Surrogate-model predictions

When a NbPd3(001)/HfSi(110) stack is calculated with ML-estimated r2SCAN+rVV10, the work per unit area to separate the interface into two free surfaces is 3.7 J/m^2.
We ran ML-estimated r2SCAN+rVV10 on a ZrGe(110)/CaZn2As2(10-11) stack (remark: this method failed a lab check: work of separation) and found that its work per unit area to separate the interface into two free surfaces is 1 J/m^2.
When Fm-3m HfN(100) on Pm-3m TiRe(100) is calculated with ML-estimated r2SCAN+rVV10, the work per unit area to separate the interface into two free surfaces is 6.7 J/m^2.
We ran ML-estimated r2SCAN+rVV10 on a CuInSe2(110)/Ge(100) stack and found that its work per unit area to separate the interface into two free surfaces is 0.9 J/m^2.
When a Be(0001)/ZrPtGe(101) stack is calculated with ML-estimated r2SCAN+rVV10, the work per unit area to separate the interface into two free surfaces is 3.2 J/m^2.
When a Pd(111)/Pt3Ge(112) stack is calculated with ML-estimated r2SCAN+rVV10, the work per unit area to separate the interface into two free surfaces is 3.2 J/m^2.
When a Sc2S3(001)/RbTmO2(10-14) stack is calculated with ML-estimated r2SCAN+rVV10, the work per unit area to separate the interface into two free surfaces is 0.8 J/m^2.
When a PbI2(0001) [4H polytype]/hexagonal Si3N4(0001) stack is calculated with ML-estimated r2SCAN+rVV10, the work per unit area to separate the interface into two free surfaces is 0.5 J/m^2.
We ran ML-estimated r2SCAN+rVV10 on a MoC(11-20)/LiZn(111) stack and found that its work per unit area to separate the interface into two free surfaces is 2.4 J/m^2.
When P21/c Sr2B2O5(001) on F-43m GaSb(110) is calculated with ML-estimated r2SCAN+rVV10, the work per unit area to separate the interface into two free surfaces is 0.4 J/m^2.
When P63/mmc PtSn(10-10) on P-62m CaAgAs(10-10) is calculated with ML-estimated r2SCAN+rVV10 (remark: this method failed a lab check: work of separation), the work per unit area to separate the interface into two free surfaces is 1.5 J/m^2.
We ran ML-estimated r2SCAN+rVV10 on a Zr5Te4(110)/tetragonal YSi2(001) stack and found that its work per unit area to separate the interface into two free surfaces is 1.1 J/m^2.
We ran ML-estimated r2SCAN+rVV10 on a NbTe2(20-1)/ZrTe(11-20) stack and found that its work per unit area to separate the interface into two free surfaces is 1.2 J/m^2.
We ran ML-estimated r2SCAN+rVV10 on a Ru(10-10)/RuIn3(001) stack (remark: this method failed a lab check: work of separation) and found that its work per unit area to separate the interface into two free surfaces is 3.2 J/m^2.
When a Lu2Ti2O7(110)/Cs2PtCl6(110) stack is calculated with ML-estimated r2SCAN+rVV10, the work per unit area to separate the interface into two free surfaces is 0.4 J/m^2.
When Fd-3m LaRu2(100) on P63/mmc TiSe(10-10) is calculated with ML-estimated r2SCAN+rVV10, the work per unit area to separate the interface into two free surfaces is 2.2 J/m^2.
When a SiSe2(100)/GaSb(100) stack is calculated with ML-estimated r2SCAN+rVV10, the work per unit area to separate the interface into two free surfaces is 0.2 J/m^2.
When a hexagonal NbN(10-12)/CuAl2(110) stack is calculated with ML-estimated r2SCAN+rVV10, the work per unit area to separate the interface into two free surfaces is 3.3 J/m^2.
When Ba(110) in contact with MoO2(010) (tugarinovite structure) is calculated with ML-estimated r2SCAN+rVV10 (remark: this method has passed no lab check, and failed one on pairs that react), the reversible work per unit area to separate the interface into two free surfaces is 2.3 J/m^2.
We ran ML-estimated r2SCAN+rVV10 on Cmcm Y3Ge4(001) on Fm-3m Co(111) and found that its work per unit area to separate the interface into two free surfaces is 2.8 J/m^2.
When Pm-3m TbMg(111) on I4/mcm V5Si3(110) is calculated with ML-estimated r2SCAN+rVV10, the work per unit area to separate the interface into two free surfaces is 2.9 J/m^2.
When P63/mmc Mg(10-11) on P-6m2 TaN(10-11) is calculated with ML-estimated r2SCAN+rVV10, the work per unit area to separate the interface into two free surfaces is 2.4 J/m^2.
When Hf(0001) in contact with B-terminated ReB2(0001) (rhenium diboride structure) is calculated with ML-estimated r2SCAN+rVV10 (remark: this method has passed no lab check, and failed one on pairs that react), the reversible work per unit area to separate the interface into two free surfaces is 5.1 J/m^2.
We ran ML-estimated r2SCAN+rVV10 on a Bi2TeO6(010)/hexagonal ZnS(0001)B stack and found that its work per unit area to separate the interface into two free surfaces is 0.7 J/m^2.